Neural-network predictions for materials that may not exist (not calculations)

- CsInSiO₄ (space group C222₁): ML-r2SCAN hole mass 5.3 m_e